Machine-learning estimates, not calculations

Immm Nb3B4(001) on I4/mmm WSi2(001)
functional: estimated r2SCAN+rVV10
work per unit area to separate the interface into two free surfaces: 4.98 J/m²

Cmcm CrB(111) on I4/mmm ZrH2(101)
functional: estimated r2SCAN+rVV10
work per unit area to separate the interface into two free surfaces: 2.86 J/m²

Ti6O(10-10)/PdSb2(111) interface
functional: estimated r2SCAN+rVV10
work per unit area to separate the interface into two free surfaces: 3.89 J/m²

Ni3Sn4(001)/LaRu2(100) interface
functional: estimated r2SCAN+rVV10
work per unit area to separate the interface into two free surfaces: 2.7 J/m²